Values estimated by a neural network for materials that may not exist (not simulated directly):

Crystal; Symmetry; System; Method; Remark; Result
NbN (niobium(III) nitride); P2_1/m; N_Nb–Nb_N double antisite, charge: 0; ML-r²SCAN; -; antisite pair formation energy (nearby sites) 13.06 eV
tetragonal Zr5Te4(110)/SnSe(010) (Cmcm); -; -; ML-r²SCAN+rVV10; this method failed a lab check; work of separation 0.55 J m-2
Ti3W2GeC4; P6_3/mmc; -; ML-PBEsol; -; K_0 267 GPa
NdZr6MoO16; P1; -; ML-HSE06; 4f levels left out; predicted bandgap energy 2.19 eV
Y2PbO; Cmcm; Y_Pb–Pb_Y double antisite, charge: 0; ML-r²SCAN; -; antisite pair formation energy (nearby sites) 5.01 eV
ScNi3B2; P6/mmm; -; ML-r²SCAN; -; shear modulus 114 GPa
Na3Cr(CO3)(PO4); P-1; (1 0 -2) face; ML-r²SCAN+U+rVV10; -; E_vac − E_VBM 3.74 eV
amorphous Si32B28Ti23P17; -; -; ML-r²SCAN; a learned potential made the glass; formation energy relative to the pure elements -0.22 eV atom⁻¹